Neural-network predictions for possibly hypothetical materials (not simulated directly):

## Ni2AsP (space group I-4)
ML-r2SCAN, quasi-harmonic to first order results
mean linear thermal expansion at 300 K by r2SCAN: 9.8 10⁻⁶/K

## La4Cu8OsPd3 (space group P42nm)
ML-r2SCAN, quasi-harmonic to first order results
mean linear thermal expansion at 300 K by r2SCAN: 13.4 10⁻⁶/K

## Pr2Ti3O9 (space group Pnma)
ML-r2SCAN, quasi-harmonic to first order results
mean linear thermal expansion at 300 K by r2SCAN: 9.7 10⁻⁶/K

## Hf4AlZnRhAu8 (space group I422)
ML-r2SCAN, quasi-harmonic to first order results
mean linear thermal expansion at 300 K by r2SCAN: 12.1 10⁻⁶/K

## HfFeAu (space group Pnma)
ML-DFT (r2SCAN) results
mean linear thermal expansion at 300 K: 10.1 ppm/K

## Sr4Al6WO16 (space group I-4)
ML-DFT (r2SCAN) results
mean linear thermal expansion at 300 K: 4.9 ppm/K

## N (space group Pmna)
ML-r2SCAN+rVV10 results
mean linear thermal expansion at 300 K: 31.4 ppm/K

## AcTa2N3 (space group P-3m1)
ML-r2SCAN, quasi-harmonic to first order results
mean linear thermal expansion at 300 K by r2SCAN: 7.1 10⁻⁶/K

## CoV4Rh (space group I4/mcm)
ML-r2SCAN, quasi-harmonic to first order results
mean linear thermal expansion at 300 K by r2SCAN: 7.8 10⁻⁶/K

## Sr2ScSbO6 (space group P21/c)
ML-r2SCAN, quasi-harmonic to first order results
mean linear thermal expansion at 300 K by r2SCAN: 7.9 10⁻⁶/K

## Ca3Al3SbSi2S14 (space group P321)
ML-DFT (r2SCAN) results
mean linear thermal expansion at 300 K: 13.6 ppm/K

## ThSbN (space group C2/m)
ML-r2SCAN, quasi-harmonic to first order results
mean linear thermal expansion at 300 K by r2SCAN: 9.8 10⁻⁶/K

## KFeB4O6F3 (space group P21/c)
ML-r2SCAN, quasi-harmonic to first order results
mean linear thermal expansion at 300 K by r2SCAN: 17.1 10⁻⁶/K

## PtZnIn4 (space group P4/mmm)
ML-r2SCAN, quasi-harmonic to first order results
mean linear thermal expansion at 300 K by r2SCAN: 15.4 10⁻⁶/K

## Y4SiC2 (space group Cmcm)
ML-DFT (r2SCAN) results
mean linear thermal expansion at 300 K: 8.5 ppm/K

## CaNbAl3Ni13Au6 (space group P4mm)
ML-r2SCAN, quasi-harmonic to first order results
mean linear thermal expansion at 300 K by r2SCAN: 12.7 10⁻⁶/K

## F6Sc23 (space group Fm-3m)
ML-r2SCAN, quasi-harmonic to first order results
mean linear thermal expansion at 300 K by r2SCAN: 11.3 10⁻⁶/K

## Ti4MnIr3 (space group I4/mmm)
ML-r2SCAN, quasi-harmonic to first order results
mean linear thermal expansion at 300 K by r2SCAN: 8.0 10⁻⁶/K

## Zr3NbN3 (space group Cm)
ML-r2SCAN, quasi-harmonic to first order results
mean linear thermal expansion at 300 K by r2SCAN: 6.0 10⁻⁶/K

## La8NiGa2 (space group C2/m)
ML-r2SCAN, quasi-harmonic to first order results
mean linear thermal expansion at 300 K by r2SCAN: 12.4 10⁻⁶/K

## Zn2Ta (space group P-6m2)
ML-DFT (r2SCAN) results
mean linear thermal expansion at 300 K: 11.2 ppm/K

## Y4C2Bi (space group Cmcm)
ML-DFT (r2SCAN) results
mean linear thermal expansion at 300 K: 9.5 ppm/K

## TaW2Os (space group P4/nmm)
ML-DFT (r2SCAN) results
mean linear thermal expansion at 300 K: 5.1 ppm/K

## Sr3AuZn (space group Pmmn)
ML-DFT (r2SCAN) results
mean linear thermal expansion at 300 K: 18.9 ppm/K

## NdNi2Sb2 (space group P4/nmm)
ML-r2SCAN, quasi-harmonic to first order results
mean linear thermal expansion at 300 K by r2SCAN: 13.9 10⁻⁶/K

## Rh6AuGa5 (space group Cmmm)
ML-r2SCAN, quasi-harmonic to first order results
mean linear thermal expansion at 300 K by r2SCAN: 10.5 10⁻⁶/K

## La2MoO6 (space group P-3)
ML-r2SCAN, quasi-harmonic to first order results
mean linear thermal expansion at 300 K by r2SCAN: 13.2 10⁻⁶/K

## Mg6Sc2Ni (space group Pnma)
ML-r2SCAN, quasi-harmonic to first order results
mean linear thermal expansion at 300 K by r2SCAN: 16.2 10⁻⁶/K

## MgMn4S8 (space group I4/mmm)
ML-DFT (r2SCAN) results
mean linear thermal expansion at 300 K: 12.2 ppm/K

## MgZn5BeAl10GeO24 (space group Cm)
ML-DFT (r2SCAN) results
mean linear thermal expansion at 300 K: 5.2 ppm/K

## Fe5Pt2 (space group I4/mmm)
ML-r2SCAN, quasi-harmonic to first order results
mean linear thermal expansion at 300 K by r2SCAN: 11.1 10⁻⁶/K

## Hf2ZrO6 (space group I4/m)
ML-r2SCAN, quasi-harmonic to first order results
mean linear thermal expansion at 300 K by r2SCAN: 2.7 10⁻⁶/K